{"compound": "strontium hexafluorozirconate", "space_group": "R-3, rhombohedral", "method": "ML-r²SCAN+U", "mean electron effective mass [m_e]": 7.2}
{"compound": "(11-20) ScNiS2 surface", "space_group": "P3m1, trigonal", "method": "ML-DFT-r2SCAN", "adsorption energy of NH3 by r2SCAN [eV]": -1.26}
{"compound": "MnNb5V3Pd4", "space_group": "Pm", "method": "ML-DFT-r2SCAN", "estimated band gap [eV]": 0.00}
{"compound": "LaRhPtSi2", "space_group": "P4/nmm", "system": "(100) surface", "method": "ML-DFT-r2SCAN", "work function [eV]": 3.93}
{"compound": "Zr8Ba2O9", "space_group": "P1, triclinic", "method": "ML-DFT-r2SCAN", "plasma frequency [eV]": 1.38}
{"compound": "CaMoO4(001)/cubic PbTiO3(110) heterojunction", "method": "ML-r²SCAN+rVV10 with HSE06 band edges", "valence offset (film less substrate) [eV]": -1.96}
{"compound": "P63/mmc Na3Sb(0001) on Pna21 ZnGeN2(010)", "method": "ML-r²SCAN+rVV10", "remark": "this method failed a lab check", "work of separation [J/m²]": 0.98}
{"compound": "CdCu2SiSeS3", "space_group": "Cm, monoclinic", "system": "F_S", "method": "ML-r²SCAN with HSE06 band edges", "remark": "further charges may be stable", "transition level above valence band (0/-1) [eV]": 1.89}